tetragonal SrMg3SiN4 (001) [I41/a, #88] | an ML model of the study of adsorption in HSE06+D4 (starting from r2SCAN+rVV10's structures) | HSE06+D4 adsorption energy of hydrogen -0.57 eV
Li2MgSiS4 [I-4], (110) surface, from the bulk band edges | ML-hybrid DFT (HSE06) | ionization potential 7.34 eV
triclinic Po3Zr5O15 [P1, #1] | ML-DFT (r2SCAN) | electronic part of the relative permittivity at the r²SCAN level 5.64
CaPrAl3O7 [Cmm2] | ML-r2SCAN, quasi-harmonic to first order | αV/3 at 300 K (r2SCAN) 7.4 ppm/K
tetragonal MgRh2Ga (101) [P4/mmm, #123] | ML-DFT (r2SCAN) | electron work function 4.17 eV
calcium selenide (100) on top of beryllium sulfide (110) | ML-r2SCAN+rVV10 with HSE06 band edges | valence band lineup (CaSe measured from BeS) 1.36 eV
interface of β-AlGaO3 with β-Al0.75In0.5Ga0.75O3 grown on β-Ga2S3(−201) | an ML model of a dielectric-dependent hybrid + SOC (remark: this method failed a lab check) | conduction band lineup (β-Al0.75In0.5Ga0.75O3 measured from β-AlGaO3) -0.86 eV
monoclinic Pb2GeS4 [P21, #4], S_i | ML-hybrid DFT (HSE06) (remark: further charges may be stable) | donor level (0/1+) above Ev 0.55 eV
MnPaSe3 [Cmcm], (112) surface, from the bulk band edges | ML-hybrid DFT (HSE06) | ionization potential 5.14 eV
tetragonal Pt11Ge6 (110) [P-4m2, #115] | an ML model of the study of adsorption in HSE06 (starting from r2SCAN's structures) | HSE06-calculated oxygen adsorption energy ΔE_O 1.28 eV
SrSnN2 [P4/nmm], N vacancy, in the growth that favours it most | ML-r2SCAN with HSE06 band edges (remark: further charges may be stable) | formation energy with the Fermi level at midgap 0.17 eV
YRuRhBi2 [I-4m2] | ML-DFT (r2SCAN) | plasma energy 3.35 eV
a-ZrO2 with a CoSn overlayer | ML-DFT (r2SCAN) (remark: a learned potential made the glass) | unrelaxed W_sep 0.40 J m-2
nickel antimonide–6H-SiC (000-1) interface | ML-r2SCAN with HSE06 band edges (remark: this method failed a lab check) | n-type Schottky barrier 1.32 eV
monoclinic Bi2In4S9 [P21/m, #11] | ML-r2SCAN+rVV10 | bulk modulus 41.8 GPa
orthorhombic Rb2Zr2Ga7Te4 (110) [Cmce, #64] | ML-DFT (r2SCAN) | H adsorption energy (r2SCAN) -0.26 eV
lithium nitride (10-10) on top of strontium orthovanadate (0001) | ML-r2SCAN+rVV10 with HSE06 band edges | valence band lineup (Li3N measured from Sr3V2O8) 3.59 eV
amorphous Si–Mg–O–N (28.2 at.% Si, 16.6 at.% Mg, 19.9 at.% O and 35.4 at.% N) | ML-r2SCAN+rVV10 (remark: a learned potential made the glass) | dens. 2.91 g/cm³
trigonal CaZn2Sb2 [P-3m1, #164], La_Ca, in the growth environment that most promotes this defect | ML-r2SCAN+rVV10 with HSE06 band edges (remark: further charges may be stable) | formation energy with the Fermi level at midgap 0.44 eV
amorphous Zr–Lu–O–N (26.4 at.% Zr, 14.2 at.% Lu, 29.7 at.% O and 29.7 at.% N) | ML-r2SCAN+rVV10 (remark: a learned potential made the glass) | dens. 6.93 g/cm³
cubic BeBi2Se4 [Fd-3m, #227] | ML-DFT (r2SCAN) | bulk modulus 58 GPa
rhombohedral HoZrN2 (0001) [R-3m, #166] | ML-RPBE | RPBE adsorption energy of O -2.00 eV
monoclinic Sr2Ru3O8 [C2/m, #12] | ML-hybrid DFT (HSE06) | optical dielectric constant 5.24
tetragonal Be3In2O4 [P-421m, #113] | ML-DFT (r2SCAN) | resistivity ρ at 300 K 26.9 uOhm cm